Q: What does ML-r²SCAN+rVV10 with HSE06 band edges give for the ZrNi$_{3}$(10$\bar{1}$0)/Sb$_{2}$Se$_{3}$(101) interface (remark: this method failed a lab check)?
A: The Schottky barrier to the conduction band is 0.64 eV.